Values estimated by a neural network for real and hypothetical materials (not first-principles results)

[ML-DFT-r2SCAN] Bi7 La2 O14 [P1]: G = 25.6 GPa
[ML-DFT-r2SCAN] CaMg2IrPd [I4mm]: G = 29.9 GPa
[ML-r2SCAN+rVV10] Al1 Cr1 La3 Se7 [P1]: G = 26.0 GPa
[ML-DFT-r2SCAN] Al8In4Ga3Sn [I-4m2]: G = 17.7 GPa
[ML-DFT-PBEsol] Ge1 N1 [C2/m]: G = 52 GPa
[ML-DFT-r2SCAN] Sb4 Sc1 [C2/m]: G = 21.0 GPa
[ML-DFT-r2SCAN] B12 Os4 Pr3 Sr1 [Imm2]: G = 125 GPa
[ML-DFT-r2SCAN] Ge1 Ir1 Th1 [P6₃/mmc]: G = 34.1 GPa
[ML-DFT-r2SCAN] H7 Li1 Mg2 Os1 [P6₃/mmc]: G = 41.7 GPa
[ML-r2SCAN+rVV10] Bi4 O13 P2 Zn2 [P4₁2₁2]: G = 45.0 GPa
[ML-DFT-r2SCAN] Cs4 Hf4 O11 [Pm]: G = 30.3 GPa
[ML-DFT-r2SCAN] Cd1 Ga4 Rh1 Y1 [P4/mmm]: G = 47.9 GPa